A fitted model's guesses for known or invented materials (not calculations).

Calculations on the Y_N defect in yttrium(III) nitride (YN) (F-43m) with ML-HSE06 (remark: further charges may be stable) yield a (+1/0) level relative to the valence band maximum of 2.40 eV. With ML-r2SCAN with HSE06 band edges, we obtain for the F_O defect in magnesium metaphosphate (MgP2O6) (C2/c) (remark: further charges may be stable) a (+1/0) level relative to the valence band maximum of 4.56 eV. Calculations on the W_Sb defect in Li3Zn2SbO6 (C2/m) with ML-HSE06 (remark: further charges may be stable) yield a (+1/0) level relative to the valence band maximum of 3.36 eV. With ML-DD-RSH-CAM, we obtain for the O_i defect in radium oxide (RaO) (P63/mmc) (remark: further charges may be stable) a (+1/0) level relative to the valence band maximum of 0.91 eV. With ML-r2SCAN with HSE06 band edges, we obtain for the H_i defect in double perovskite calcium magnesium tungstate (remark: further charges may be stable) a (+1/0) level relative to the valence band maximum of 3.98 eV. With ML-DD-RSH-CAM, we obtain for the Vac_C defect in BeSi2C2 (P3m1) (remark: further charges may be stable) a (+1/0) level relative to the valence band maximum of 0.91 eV. Calculations on S on As's site in AlAsS4 (I-4) with ML-r2SCAN+rVV10 with HSE06 band edges (remark: further charges may be stable) yield a (+1/0) level relative to the valence band maximum of 1.27 eV. Calculations on the Mn_Si defect in YPS (Y2Si2O7) (C2/m) with ML-HSE06 (remark: further charges may be stable) yield a (+1/0) level relative to the valence band maximum of 1.35 eV. Calculations on Al vacancy in Al2TeS2 (Cc) with ML-r2SCAN+rVV10 with HSE06 band edges (remark: further charges may be stable) yield a (+1/0) level relative to the valence band maximum of 0.73 eV. With ML-PBE0, we obtain for Zn on Al's site in AlN (P63mc) (remark: further charges may be stable) a (+1/0) level relative to the valence band maximum of 0.35 eV. Calculations on the Al_La defect in La3CuGeS7 (P63) with ML-DD-RSH-CAM (remark: further charges may be stable) yield a (+1/0) level relative to the valence band maximum of 0.57 eV. With ML-HSE06, we obtain for the Sc_Zn defect in Zn5Se4S (R3m) (remark: further charges may be stable) a (+1/0) level relative to the valence band maximum of 2.40 eV. Calculations on the Fe_Zn defect in CuZn2GaS4 (I-42m) with ML-r2SCAN with HSE06 band edges (remark: further charges may be stable) yield a (+1/0) level relative to the valence band maximum of 0.56 eV. With ML-r2SCAN with HSE06 band edges, we obtain for the Cl_Se defect in PtSnSe (Pca21) (remark: further charges may be stable) a (+1/0) level relative to the valence band maximum of 0.61 eV. Calculations on the H_i defect in In7AlAs8 (F-43m) with ML-HSE06 (remark: further charges may be stable) yield a (+1/0) level relative to the valence band maximum of 0.68 eV. Calculations on the Al_Zn defect in ZnSc2S4 thiospinel with ML-HSE06 (remark: further charges may be stable) yield a (+1/0) level relative to the valence band maximum of 1.64 eV.